Machine-learning estimates (not first-principles results):

interface of MgS$_{1-x}$Te$_{x}$ (x = 0.1875) with InAs$_{1-x}$P$_{x}$ (x = 0.6875), (001) orientation, at the in-plane lattice constant of InP by ML-HSE06+SOC (remark: this method failed a lab check) → valence band discontinuity ΔE$_{v}$ (positive if higher in MgS$_{0.8125}$Te$_{0.1875}$) -1.09 eV